Surrogate-model predictions

* Fm-3m YH2(110) on Im-3m Cr(110): ML-r2SCAN+rVV10 work of separation W_sep 1.9 J/m^2
* zinc gallium telluride (100) deposited on cuprous chromite (01-12): ML-r2SCAN+rVV10 work of separation W_sep 0.6 J/m^2